Estimated by a model fitted to DFT

ML-predicted r2SCAN+rVV10 predicts that MgCu2-type YNi₂ (110) covered by bct In (101) has a work of separation of 2.65 J/m².
ML-predicted r2SCAN+rVV10 predicts that Mn5Si3-type Ti₅Si₃ (101̄0) covered by 3C-Ag (100) has a work of separation of 2.86 J/m².
ML-predicted r2SCAN+rVV10 gives NaCl-type LiI (100) covered by FeB-type TiB (101) (remark: this method failed a lab check: work of separation) a work of separation of 0.99 J/m².
ML-predicted r2SCAN+rVV10 predicts that Sr (001) on top of Ti-terminated Ti₃SiC₂ (0001) (remark: this method has passed no lab check, and failed one on pairs that react) has a work of separation of 1.58 J/m².
ML-predicted r2SCAN+rVV10 predicts that I4/mcm CuAl2(110) on R-3c Al2O3(0001) (remark: this method failed a lab check: work of separation) has a work of separation of 2.05 J/m².
ML-predicted r2SCAN+rVV10 predicts that cubic GaP (100) covered by scheelite-type CaZnF₄ (001) has a work of separation of 1.04 J/m².
ML-predicted r2SCAN+rVV10 gives tetragonal TiAl₃ (112) covered by tetragonal Ti₅Te₄ (100) a work of separation of 0.97 J/m².
ML-predicted r2SCAN+rVV10 gives rhombohedral BaTiO₃ (112̄0) covered by orthorhombic CrB (010) (remark: this method failed a lab check: work of separation) a work of separation of 1.48 J/m².
ML-predicted r2SCAN+rVV10 gives Pm-3m VTc(111) on P3121 Te(10-10) (remark: this method failed a lab check: work of separation) a work of separation of 3.18 J/m².
ML-predicted r2SCAN+rVV10 gives monoclinic HfSe₃ (001) covered by trigonal CuScS₂ (112̄0) a work of separation of 0.35 J/m².
ML-predicted r2SCAN+rVV10 predicts that cubic MgAl₂O₄ (100) covered by cubic LuS (100) (remark: this method failed a lab check: work of separation) has a work of separation of 1.86 J/m².
ML-predicted r2SCAN+rVV10 predicts that Ti(0001) on NbN(001) (rock salt structure) (remark: this method has passed no lab check, and failed one on pairs that react) has a work of separation of 3.61 J/m².
ML-predicted r2SCAN+rVV10 gives tetragonal BaNb₇O₉ (001) covered by cubic YZn (110) a work of separation of 1.78 J/m².
ML-predicted r2SCAN+rVV10 predicts that orthorhombic YSi (001) covered by face-centered cubic Pd (111) has a work of separation of 3.72 J/m².
ML-predicted r2SCAN+rVV10 gives monoclinic HfZrO₄ (001) [ferroelectric hafnia (100)] covered by tetragonal Sr₄As₂O (001) a work of separation of 1.28 J/m².
ML-predicted r2SCAN+rVV10 predicts that tetragonal SnO₂ (100) covered by cubic PbTe (110) has a work of separation of 0.87 J/m².